Estimates, from a fitted model

For each compound: ML-estimated enthalpy of formation from the elements [eV/at.]; ML-estimated fusion temperature [K]; ML-estimated volume per atom [Å³]; ML-estimated indentation hardness [GPa]; ML-estimated room-temperature thermal conductivity [W/(m K)]
Gd6BaSi3TeO18 -3.38 1968 13.6 7.0 1.75
CuMoSe4 -0.39 1002 23 2.26 2.70
BaZnTi2O6 -3.05 1657 12.1 8.0 1.87
Zn3AsN -0.17 1346 14.7 4.64 3.43
Ba2MgAlP3 -1.11 1590 26 4.00 1.29
OsGa -0.13 1951 13.9 3.98 40.4
CuH6SeO7 -0.96 557 9.4 2.26 2.06
Li3H7 -0.23 377 8.2 1.20 6.1
DyIN -1.60 1444 25 3.20 3.09
Co3S2 -0.41 1340 13.1 3.86 5.3
rhombohedral BiCO3 (R-3c, #167) -1.36 1062 13.3 2.63 1.64
MgGe2 (Fd-3m) -0.11 908 22 3.86 6.7
cubic Cd0.52Ba0.48Cl2 (Fm-3m, #225) -2.11 939 28 0.50 0.81
ScSi3 -0.39 1342 16.0 6.3 29.6
BaCoSiO4F -2.84 1564 13.1 6.7 2.52
NaH2BrO (Cmcm) -1.36 585 15.3 0.56 1.40
GaV3O9 -2.28 1084 14.2 5.8 3.15
ScMo2 -0.06 2212 18.0 5.5 36.2
Ti2BS -1.25 2249 13.1 10.6 31.1
C3Cl (Fdd2) 0.13 737 15.7 3.91 7.8
S9Se3Tl2 -0.10 542 25 0.71 0.84
K4Fe2HgAs4 -0.44 1047 28 2.13 1.32
DyAlMg -0.36 1299 23 3.27 3.93
Nb5Pd3 -0.24 1907 16.5 3.44 33.6